Machine-learning estimates, not calculations

surrogate HSE06 predicts that an Ag–Y defect pair (Ag_Si–Y_C) in 4H-SiC (remark: shallow levels aren't counted) has a trap level Et − Ev (3+/2+) of 0.09 eV.
ML-HSE06 predicts that a C–Fe defect pair (C_N–Fe_Al) in wurtzite AlN in P6₃mc (remark: shallow levels aren't counted) has a trap level Et − Ev (-/2-) of 4.46 eV.
ML-estimated HSE06 predicts that a Be–Ge defect pair (Be_Zr–Ge_Hf) in HfZrO₄ in Pc (ordered alloy phase) (remark: shallow levels aren't counted) has a trap level Et − Ev (0/2-) of 1.44 eV.
ML-HSE06 gives Ge on B's site next to Sb on B's site in h-BN in P63/mmc (remark: shallow levels aren't counted) a trap level Et − Ev (+/0) of 3.21 eV.
estimated HSE06 predicts that Ge on Zr's site next to interstitial N in monoclinic ZrO2 in P21/c (remark: shallow levels aren't counted) has a trap level Et − Ev (2+/+) of 2.04 eV.
ML-HSE06 predicts that S on O's site next to interstitial Be in alpha-Al2O3 in R-3c (remark: shallow levels aren't counted) has a trap level Et − Ev (4+/2+) of 0.94 eV.
ML-HSE06 predicts that a Se–Ti defect pair (Se_O–Ti_Hf) in baddeleyite-type HfO₂ (remark: shallow levels aren't counted) has a trap level Et − Ev (0/-) of 3.83 eV.
ML-predicted HSE06 gives a Be–Re defect pair (Be_Si–Re_Zr) in ZrSiO₄ in I4₁/amd (remark: shallow levels aren't counted) a trap level Et − Ev (2+/+) of 0.34 eV.
ML-estimated HSE06 predicts that a Be–C defect pair (Beᵢ–Cᵢ) in diamond cubic Si in Fd-3m (remark: shallow levels aren't counted) has a trap level Et − Ev (+/0) of 0.56 eV.
ML-estimated HSE06 predicts that C on O's site next to Y on Ga's site in β-Ga2O3 in C2/m (remark: shallow levels aren't counted) has a trap level Et − Ev (3+/2+) of 2.27 eV.
estimated HSE06 gives Be on Ga's site next to Mo on Ga's site in wurtzite GaN in P63mc (remark: shallow levels aren't counted) a trap level Et − Ev (2+/+) of 1.28 eV.
ML-predicted HSE06 gives a W–vacancy defect pair (W_Sn–Vac_Sn) in cassiterite (SnO₂) (remark: shallow levels aren't counted) a trap level Et − Ev (-/2-) of 2.16 eV.
estimated HSE06 predicts that a Mo–vacancy defect pair (Mo_Zn–Vac_Te) in ZnTe in F-43m (remark: shallow levels aren't counted) has a trap level Et − Ev (2+/0) of 0.94 eV.
ML-estimated HSE06 gives a Nb–S defect pair (Nb_Si–S_N) in β-Si₃N₄ (remark: shallow levels aren't counted) a trap level Et − Ev (2+/+) of 2.15 eV.
surrogate HSE06 gives a Li–vacancy defect pair (Li_Al–Vac_Al) in B3 AlAs (remark: shallow levels aren't counted) a trap level Et − Ev (-/2-) of 1.03 eV.
surrogate HSE06 gives a Nb–H defect pair (Nb_Zn–Hᵢ) in wurtzite ZnO (remark: shallow levels aren't counted) a trap level Et − Ev (4+/3+) of 1.22 eV.
ML-estimated HSE06 gives a B–O defect pair (B_Mg–O_Mg) in rock-salt MgO (remark: shallow levels aren't counted) a trap level Et − Ev (-/2-) of 5.26 eV.
ML-HSE06 gives a Sn–Zn defect pair (Sn_Si–Zn_Si) in alpha-quartz SiO₂ in P3₂21 (remark: shallow levels aren't counted) a trap level Et − Ev (0/-) of 2.03 eV.
ML-estimated HSE06 gives a Na–F defect pair (Na_Ga–Fᵢ) in zinc-blende GaAs (remark: shallow levels aren't counted) a trap level Et − Ev (0/-) of 0.18 eV.
ML-predicted HSE06 predicts that a N–Sn defect pair (N_Se–Sn_W) in 2H-WSe₂ (remark: shallow levels aren't counted) has a trap level Et − Ev (-/2-) of 0.94 eV.
ML-HSE06 gives a Ti–W defect pair (Ti_W–W_S) in tungstenite (WS₂) in P6₃/mmc (remark: shallow levels aren't counted) a trap level Et − Ev (-/2-) of 0.71 eV.
estimated HSE06 predicts that B on C's site next to Si on C's site in C in Fd-3m (remark: shallow levels aren't counted) has a trap level Et − Ev (+/0) of 0.29 eV.
ML-estimated HSE06 gives a Ti–Ti defect pair (Ti_Zn–Ti_Zn) in zinc-blende ZnSe in F-43m (remark: shallow levels aren't counted) a trap level Et − Ev (2+/+) of 1.28 eV.
estimated HSE06 gives a S–vacancy defect pair (S_O–Vac_O) in alpha-quartz GeO₂ in P3₁21 (remark: shallow levels aren't counted) a trap level Et − Ev (2+/0) of 2.66 eV.
surrogate HSE06 predicts that a W–vacancy defect pair (W_Zn–Vac_Zn) in zinc-blende ZnS in F-43m (remark: shallow levels aren't counted) has a trap level Et − Ev (-/2-) of 2.92 eV.
ML-predicted HSE06 gives a Be–Zn defect pair (Be_In–Zn_In) in bixbyite In₂O₃ (remark: shallow levels aren't counted) a trap level Et − Ev (2+/+) of 0.3 eV.